Properties predicted by machine learning for known or invented materials (not calculations).

Compound	Symmetry	Theory	Ionic permittivity
BaZr(GaO3)2	R-3	ML-r²SCAN	12.0
UNa3F7	#8	ML-r²SCAN+U and HSE06	5.1
Hf4VCaO11	#33	ML-r²SCAN+U and HSE06	20.0
Ca4Sb2S	#139	ML-r²SCAN and r²SCAN+rVV10	16.5